Surrogate-model predictions

Within estimated HSE06 hybrid DFT, a defect pair of Se incorporated on the O sublattice and Lu incorporated on the Hf sublattice in ferroelectric orthorhombic HfO₂ (remark: shallow levels aren't counted) is found to have a transition level above valence band (+1/-1) of 2.02 eV.

Mg on B's site next to Mo on B's site in BN in F-43m was studied in ML-HSE06 hybrid DFT, where its binding energy (positive if they attract) (Mg_B(-1) + Mo_B(+3) → Mg_B–Mo_B(+2)) equals 2.32 eV.

Within estimated HSE06 hybrid DFT, a defect pair of a F interstitial and a Zn vacancy in wurtzite ZnO is found to have a binding energy (positive if they attract) (v_Zn(0) + F_i(0) → v_Zn–F_i(0)) of 2.05 eV.

Within surrogate HSE06 hybrid DFT, a defect pair of Ta incorporated on the Si sublattice and a Si antisite on the N site in beta-Si₃N₄ in P6₃/m, no. 176 is found to have a binding energy (positive if they attract) (Si_N(+1) + Ta_Si(+1) → Si_N–Ta_Si(+2)) of -0.28 eV.